- CaHf2SnN2 [P63/mmc], (0001) surface: ML-r2SCAN surface energy 1.4 J/m2
- Ba2PdPt2(101) [Immm, #71]: ML-PBEsol surface energy 0.7 J/m2